Properties predicted by machine learning (not first-principles results):

ML-r2SCAN+rVV10 gives monoclinic InTaO4 (110) with a hexagonal Zr (10-10) overlayer (remark: this method failed a lab check) a separation work of 3.69 J m-2. ML-r2SCAN predicts that amorphous SiO2/HfO2 with an oxide layer of 50% Ca and 50% Tl (remark: a learned potential made the glass; this method failed a lab check; the HfO2 is largely crystalline) has a threshold-voltage change (ΔVTH) of -1.025 V. ML-DD-RSH-CAM gives the point defect V_F in LaSF (space group R-3m) (remark: further charges may be stable) an ε(0/−) − Ev of 4.01 eV. an ML model of a learned potential gives a-Ge–As–Te–Se (24 at.% Ge, 34 at.% As, 32 at.% Te and 10 at.% Se) a density ρ of 4.96 g/cc. ML-r2SCAN gives Sr2Ac2GeSe2S (space group Pmma) a shear elastic modulus of 33.0 GPa. ML-r2SCAN gives BeAlZnCo2Rh2 (space group P2) a ΔEf of -0.41 eV atom⁻¹. ML-r2SCAN predicts that the Co–W antisite pair in WCoRh6 (space group P4/mmm) (charge: 0) has a formation energy of a close antisite pair of 0.30 eV. ML-r2SCAN gives the NiSi2(001) surface (space group Pnma) a work function Φ of 4.76 eV. ML-r2SCAN+U predicts that BaCo(PO4)2 (space group C2/m) has an electron effective mass m* of 5.6 m_e. an ML model of a dielectric-dependent hybrid + SOC gives Ba0.5Ca0.5Sn0.5Ti0.5O3/La0.5Bi0.5AlO3 on BaSnO3(001) (remark: this method failed a lab check) a valence band lineup (first layer measured from the second layer) of -0.46 eV. ML-r2SCAN+U predicts that Mn3(AsO4)2 (space group P21/c) has a predicted bandgap energy of 2.11 eV. ML-r2SCAN gives a-AlHfSiON (25.3 at.% Al, 8.3 at.% Hf, 7.9 at.% Si, 35.1 at.% O and 23.4 at.% N) (remark: a learned potential made the glass) a static dielectric constant ε0 of 11.4. ML-HSE06 + SOC predicts that the Ga0.4375In0.5625P/Ga0.5In0.5P heterojunction on a (001) In0.1875Al0.8125P substrate (remark: this method failed a lab check) has a valence band lineup (first layer measured from the second layer) of 0.03 eV. ML-r2SCAN predicts that TiSn2SiO6 (space group R3m) has a predicted bandgap energy of 1.73 eV. ML-HSE06 gives amorphous tantalum yttrium magnesium oxide (Y/(Ta+Y+Mg) = 0.45, Mg/(Ta+Y+Mg) = 0.06) (remark: a learned potential made the glass) a predicted electronic gap counting tail states of 4.92 eV. ML-r2SCAN+D3 gives a-Si–Sb–Te (27 at.% Si, 8 at.% Sb and 65 at.% Te) (remark: a learned potential made the glass) a predicted Eg excluding tail states of 1.32 eV. ML-r2SCAN+rVV10 gives a-SiAlON (25.8 at.% Si, 11.6 at.% Al, 50.1 at.% O and 12.5 at.% N) (remark: a learned potential made the glass) an E of 116 GPa. ML-r2SCAN predicts that Te4Nb3Bi (space group R-3m) has a plasma energy of 2.30 eV. ML-r2SCAN+rVV10 gives CuZn (110) on ZrO2 (101) (tetragonal zirconia type) (remark: this method failed a lab check) an ideal work of separation (W_sep) of 0.77 J m-2. ML-r2SCAN gives an isolated Ge solute atom in Cr (space group I-43m) a solution enthalpy referenced to the pure solute element of -0.21 eV. ML-r2SCAN gives Ga3Zr on amorphous ZrO2 (remark: a learned potential made the glass; this method failed a lab check) an effective metal work function of 3.91 eV. ML-r2SCAN+rVV10 gives amorphous tantalum titanium bismuth oxide (Ti/(Ta+Ti+Bi) = 0.21, Bi/(Ta+Ti+Bi) = 0.12) (remark: a learned potential made the glass) an E of 90 GPa. ML-r2SCAN gives Sc2WRu5Ge2 (space group P4/mbm) a plasma energy of 2.06 eV. ML-r2SCAN+rVV10 gives LaHfSbO5 (space group P-4) a predicted bandgap energy of 2.63 eV. ML-r2SCAN+rVV10 gives K2GeP2 (space group Ibam) a ΔEf of -0.51 eV atom⁻¹. ML-r2SCAN with HSE06 band edges predicts that the point defect H_i in Zn2P2O7 (space group C2/m) (defect formation energy minimized over growth conditions) (remark: further charges may be stable) has a ΔHf (EF = E_VBM + Eg/2) of 1.01 eV. ML-r2SCAN gives amorphous zirconium silicon oxide (Zr0.67Si0.33O2) (remark: a learned potential made the glass) a static dielectric constant ε0 of 15.0. ML-r2SCAN predicts that an isolated Ni solute atom in Ir (space group Fm-3m) has a solution enthalpy referenced to the pure solute element of 0.22 eV. ML-r2SCAN predicts that an isolated Co solute atom in fcc Sc has a solution enthalpy referenced to the pure solute element of 0.40 eV. ML-r2SCAN+rVV10 with HSE06 band edges predicts that the tetragonal AgInS2 (101)/cubic Si (100) heterojunction, coincidence cell 3 has a valence band lineup (film measured from the substrate) of -0.64 eV. ML-r2SCAN predicts that Ti2Ni2In (space group Cmmm) has a plasma energy of 3.63 eV. ML-HSE06 gives Zn on Te's site in MgZn4Te5 (space group R3m) (remark: further charges may be stable) an ε(0/−) − Ev of 1.57 eV.